Estimates, from a fitted model

# ML-estimated elastic constant C12 [GPa]; ML-estimated volume per atom [Å³ per atom]; ML-estimated Debye temperature [kelvins]
Ag₀.₉₅Au₀.₀₅ | 90, 17.1, 224
LaCu | 39, 24, 170
Fe0.2Mn0.8 | 80, 12.3, 423
Ga0.28B0.72 | 66, 9.8, 692
LaCoIn | 30, 23, 229
Sm0.98Ce0.02 | 25, 33, 164
Hf₅Al₄ | 49, 19.0, 326
CsCdI₃ | 10, 42, 106
Cs₃Sr₂Y₃H₈O₁₂ | 28, 13.9, 284
Mn3Al2Ge0.1Si2.9O12 | 120, 9.8, 715
Rb₀.₂Na₀.₈BrO₃ | 16, 15.9, 281
Ti₂Y₂H₂C₃ | 90, 11.8, 584
Cs₀.₇Rb₀.₃NdO₂ | 55, 19.7, 289
NdOIn5 | 43, 23, 197
NaCl₀.₀₅Br₀.₉₅O₃ | 17, 15.2, 300
Mn₀.₉₉₇₇Ag₀.₀₀₂₃ | 59, 12.3, 424